Estimates for ideal, clean interfaces

Compound & Theory & Remark & Work of separation [J/m²] \\
\hline
γ-Ni(111) on tetragonal CuAl2(101) & ML-predicted r2SCAN+rVV10 & - & 3.63 \\
face-centered cubic Au(100) on orthorhombic V6Si5(010) & ML-predicted r2SCAN+rVV10 & - & 3.18 \\
orthorhombic Fe3C(110) on β-Li3Sb(111) & ML-predicted r2SCAN+rVV10 & this method failed a lab check: work of separation & 1.54 \\
face-centered cubic Al(100) on rutile-type IrO2(100) & ML-predicted r2SCAN+rVV10 & - & 4.83 \\
tetragonal Ba2PbO4(110) on cubic ScN(100) & ML-predicted r2SCAN+rVV10 & - & 1.39 \\
cubic Ir(100) on cubic GaAs(110) & ML-predicted r2SCAN+rVV10 & this method failed a lab check: work of separation & 3.61 \\
CuZn(110) on MgF2(100) (rutile structure) & ML-predicted r2SCAN+rVV10 & this method failed a lab check: a work of adhesion's change between two substrates & 0.28 \\
hexagonal Ru(10-10) on cubic PdCu3(110) & ML-predicted r2SCAN+rVV10 & - & 3.87 \\